ML-r2SCAN+rVV10 with HSE06 band edges gives I-42d ZnGeP2(110) on Pmc21 ScAlN2(110) [wurtzite (10-10)] a valence band lineup (ZnGeP2 measured from ScAlN2) of 1.7 eV.